Estimated by a model fitted to DFT

Formula, Symmetry, Case, Method, Result
wurtzite AlN, P63mc, As on N's site next to Br on N's site, estimated HSE06, Eb for neutral defects (energy released on pairing) 0.27 eV
CaF2, Fm-3m, defect pair of boron substituting for calcium and chlorine substituting for fluorine, ML-predicted HSE06, Eb for B_{Ca}•• + Cl_{F}•• -> (B_{Ca}-Cl_{F})•••• (energy released on pairing) 0.42 eV
MgO, Fm-3m, vacancy of O next to interstitial C, surrogate HSE06, Eb for neutral defects (energy released on pairing) 2.47 eV
monoclinic HfO2, P21/c, defect pair of aluminum substituting for hafnium and strontium substituting for hafnium, ML-estimated HSE06, Eb for Al_{Hf}′ + Sr_{Hf}× -> (Al_{Hf}-Sr_{Hf})′ (energy released on pairing) 1.77 eV
bixbyite Y2O3, -, defect pair of tungsten substituting for yttrium and a sodium interstitial, ML-estimated HSE06, Eb for Fermi level at the conduction band minimum (energy released on pairing) 1.05 eV
rutile SnO2, -, defect pair of chlorine substituting for oxygen and antimony substituting for tin, ML-predicted HSE06, Eb for Fermi level in the middle of the gap (energy released on pairing) -0.61 eV
zinc-blende ZnSe, F-43m, Cl on Se's site next to interstitial Co, ML-predicted HSE06, Eb for Cl_{Se}• + Co_{i}× -> (Cl_{Se}-Co_{i})• (energy released on pairing) 0.14 eV
tetragonal TiSrO3, -, defect pair of lutetium substituting for strontium and interstitial oxygen, ML-HSE06, Eb for Fermi level at the host's own trapped hole's level (energy released on pairing) 0.06 eV